monolayer HfS2 on a TiC(100) electrode / ML-r2SCAN+rVV10 / unrelaxed work of separation W_sep 0.5 J/m²
NaMnSi2O8 (C2/m) / ML-r²SCAN / shear modulus G 43 GPa
ErZn3CoC3N6 (P63/mmc) / ML-r²SCAN / electronic contribution to the dielectric constant 4.8
(21-30)-oriented Tm3Ni13B2 surface (P6/mmm) / ML-r²SCAN / work function 4.0 eV
Ca4Bi2O (I4/mmm), interstitial Ag, in the growth that favours it most / ML-r2SCAN+rVV10 with HSE06 band edges (remark: further charges may be stable) / defect formation energy E^f for a mid-gap Fermi level 1.2 eV
CaLaIn2Ni4 (P-6) / ML-r2SCAN, quasi-harmonic to first order / α_V/3 at 300 K (r2SCAN) 14 ppm/K
HfMg3Ti2Co4Pt2 (Cmcm) / ML-r²SCAN / plasma energy 2.9 eV
44.9Al2O3–55.1MgO glass (mol%) / ML-r2SCAN+rVV10 (remark: a learned potential made the glass) / gravimetric density 3.0 g/cm³